ML estimates for possibly hypothetical materials (not calculations):

Calculations on a film of Sr(10-10) on Cu2HgSiS4(010) with ML-r2SCAN+rVV10 with HSE06 band edges (remark: this method failed a lab check) yield an electron barrier of 0.5 eV.
Calculations on the (11-20) face of AgMn3Cr2 in P-3m1 with ML-r²SCAN yield a surface energy of 1.6 J/m2.
Calculations on the (001) face of Co8Sr3Si4 in I4/mmm with ML-r²SCAN yield a work function of 2.4 eV.
Calculations on Ga16AgLa2 in R3m with ML-r²SCAN yield an energy of formation of -0.2 eV/atom.
With ML-r2SCAN with HSE06 band edges, we obtain for B on the Si site (BSi) in Ca2SiO4 (dicalcium silicate) in I4/mmm (remark: further charges may be stable) a transition level above valence band (0/-1) of 1.2 eV.
Calculations on amorphous Zn45P37Si18 oxide with ML-r2SCAN with HSE06's shift (remark: a learned potential made the glass; this method failed a lab check) yield a predicted Tauc gap of 5.0 eV.
Calculations on the (0001) surface of Sc2InTe in R-3m with ML-r²SCAN yield a surface energy of 0.8 J/m2.
Calculations on the (101) surface of VPt in P4/mmm with ML-r²SCAN yield an adsorption energy of F by r2SCAN of -1.8 eV.
Calculations on Co(0001) on WB(110) (α-MoB structure) with ML-r2SCAN+rVV10 (remark: this method failed a lab check) yield a work of separation of 4.2 J/m².
With ML-r2SCAN+rVV10, we obtain for the ZrS5 homobilayer (remark: this method failed a lab check) a work of separation of 0.27 J/m².
Calculations on Cu2YLaO2Te2 in Pc with ML-HSE yield an electronic permittivity of 7.3.
With ML-r²SCAN, we obtain for FeCuP glass (atomic ratio Fe:Cu:P = 56:24:20) (remark: a learned potential made the glass) a formation energy of 0.0 eV/atom.
With ML-r2SCAN+rVV10 with HSE06 band edges, we obtain for ML MoTe2 supported on Sn(101) (remark: this method failed a lab check) an electron barrier of 0.6 eV.
Calculations on amorphous La59Al28Si8Mg5 oxide with ML-r²SCAN (remark: a learned potential made the glass) yield a formation energy of -3.4 eV/atom.
With ML-r2SCAN+rVV10, we obtain for LaOS(201)/tetragonal PbTiO3(100) (remark: this method failed a lab check) a work of separation of 1.4 J/m².
With ML-r2SCAN+rVV10, we obtain for the (001) face of Ru2BaSb2 in I4/mmm a surface energy of 0.8 J/m2.
Calculations on P4/nmm SnO(001) on Fd-3m Si(110), fit 2 with ML-r2SCAN+rVV10 with HSE06 band edges yield a valence offset (film less substrate) of 0.3 eV.
Calculations on TiBi2PS6 in Pnnm (at 300 K) with ML-r2SCAN+U yield an isotopically pure lattice thermal conductivity of 1.3 W/(m K).
Calculations on antisite Na on the vanadium sublattice (Na_V) in VLi2NaS4 in I-42m with ML-r2SCAN with HSE06 band edges (remark: further charges may be stable) yield a transition level above valence band (+1/0) of 1.0 eV.
With ML-r²SCAN, we obtain for Ti3CeO8 in P-1 a hole mass of 3.2 m_e.
With ML-r²SCAN, we obtain for TcSc2Si2 in C2/m an energy of formation of -0.8 eV/atom.
With ML-r2SCAN+rVV10, we obtain for amorphous Al26.4Ti11.3O62.3 (remark: a learned potential made the glass) a formation energy of -3.2 eV/atom.
Calculations on amorphous AsSbTe (atomic ratio As:Sb:Te = 21:11:68) with ML-r2SCAN with HSE06's shift (remark: a learned potential made the glass; this method failed a lab check) yield a predicted Tauc gap of 0.6 eV.
Calculations on YbSi2(11-21)/CaBr2(110) with ML-r2SCAN+rVV10 (remark: this method failed a lab check) yield a work of separation of 0.4 J/m².